Mg2NiGa in F-43m by ML-r2SCAN => Drude plasma energy ħΩ_p 6.36 eV
SrCuAuGe2 in R3m by ML-r2SCAN => Drude plasma energy ħΩ_p 5.61 eV
Sr2Ru2Fe15 in No. 166 by ML-r2SCAN => Drude plasma energy ħΩ_p 2.83 eV
Sr3V2Ga2Si10Ni6 in P4/mmm by ML-r2SCAN => Drude plasma energy ħΩ_p 2.78 eV
Ta5Ge3C in No. 193 by ML-r2SCAN => Drude plasma energy ħΩ_p 3.36 eV
Sr4InGe3 in Pmm2 by ML-r2SCAN => Drude plasma energy ħΩ_p 2.19 eV
Rb2NaZnF6 in No. 225 by ML-r2SCAN => Drude plasma energy ħΩ_p 0.92 eV
Ca2Ag3AuGe4 in P-4m2 by ML-r2SCAN => Drude plasma energy ħΩ_p 5.31 eV
CaTiCdAg5Pd in No. 119 by ML-r2SCAN => Drude plasma energy ħΩ_p 3.42 eV
Sc3BP6Ru9 in No. 139 by ML-r2SCAN => Drude plasma energy ħΩ_p 3.30 eV
IrBi3 in No. 62 by ML-r2SCAN => Drude plasma energy ħΩ_p 3.06 eV
UGe2 in No. 70 by ML-r2SCAN => Drude plasma energy ħΩ_p 2.31 eV
Ba2Pd5B4 in No. 12 by ML-r2SCAN => Drude plasma energy ħΩ_p 2.77 eV
NbPdPtCu in No. 181 by ML-r2SCAN => Drude plasma energy ħΩ_p 2.47 eV
Fe3Rh4In in No. 123 by ML-r2SCAN => Drude plasma energy ħΩ_p 4.36 eV
ThCo2Si2 in No. 139 by ML-r2SCAN => Drude plasma energy ħΩ_p 4.22 eV
Mg2GaGe in No. 225 by ML-r2SCAN => Drude plasma energy ħΩ_p 8.57 eV
Cu3GeTe4 in No. 121 by ML-r2SCAN => Drude plasma energy ħΩ_p 3.12 eV
Hf5CrIn4 in P4/mmm by ML-r2SCAN => Drude plasma energy ħΩ_p 3.47 eV
MgCo2Ge2 in No. 139 by ML-r2SCAN => Drude plasma energy ħΩ_p 4.20 eV
Ge3Mo3Pd8Au3 in Pmm2 by ML-r2SCAN => Drude plasma energy ħΩ_p 3.42 eV
La3Pt2Ge4 in No. 12 by ML-r2SCAN => Drude plasma energy ħΩ_p 2.82 eV
Pr2Mg2Ga2FeCo in No. 8 by ML-r2SCAN => Drude plasma energy ħΩ_p 1.84 eV
GdPd2Al3 in No. 191 by ML-r²SCAN, from the Fermi surface => average Drude plasma frequency 4.89 eV
Sr4CaY6Ag6 in No. 10 by ML-r2SCAN => Drude plasma energy ħΩ_p 2.14 eV
Li2Zr4Ta4ZnFe in No. 156 by ML-r2SCAN => Drude plasma energy ħΩ_p 2.71 eV
Ca2Pt3In5 in No. 36 by ML-r2SCAN => Drude plasma energy ħΩ_p 3.70 eV
Ca3UZr2N6 in C2/m by ML-r2SCAN => Drude plasma energy ħΩ_p 2.51 eV
Mg2Ti27Hg4Sb3 in No. 164 by ML-r2SCAN => Drude plasma energy ħΩ_p 1.51 eV
PdPt5Ga2 in Pbam by ML-r2SCAN => Drude plasma energy ħΩ_p 3.84 eV
BaAg2Al2 in Cmcm by ML-r²SCAN+rVV10 => Drude plasma energy ħΩ_p 3.29 eV
Zr3Co2RuGa3 in P-62m by ML-r2SCAN => Drude plasma energy ħΩ_p 2.50 eV